Output of a DFT surrogate for real and hypothetical materials (not simulated directly).

| Crystal | Space group | Case | Method | Remark | Result |
|---|---|---|---|---|---|
| VGeZn | C2/c | - | ML-r²SCAN | - | direction-averaged coefficient of linear thermal expansion (CLTE) at room temperature 14.3 ppm/K |
| Cd(OH)F | P-3m1 | - | ML-r2SCAN+D4 | - | εs 6.8 |
| La2CoPdC | P4/mmm, #123 | - | ML-r²SCAN | - | B0 94 GPa |
| Cs2Sc6Te2Se3O5 | P21, #4 | Se_{O}, in the growth that favours it most | ML-r2SCAN with HSE06 band edges | further charges may be stable | defect formation energy at mid-gap 1.19 eV |
| Al(111) on top of AlB2-type YSi2(11-20), coincidence cell 3 | - | - | ML-r2SCAN+rVV10 | this method failed a lab check | work of separation 1.40 J m-2 |
| Ru(0001) deposited on KBr(110) (rock salt type) | - | - | ML-r2SCAN+rVV10 with HSE06 band edges | - | Schottky barrier Φn 2.08 eV |
| K6Cr10Ag3PO37 | Pnma | at 300 K | ML-r²SCAN | - | κ_lat without phonon-isotope scattering 0.59 W m-1 K-1 |
| Pnma Pd3B(010) on F-43m BAs(110) | - | - | ML-r2SCAN+rVV10 with HSE06 band edges | this method failed a lab check | Schottky barrier Φn 1.47 eV |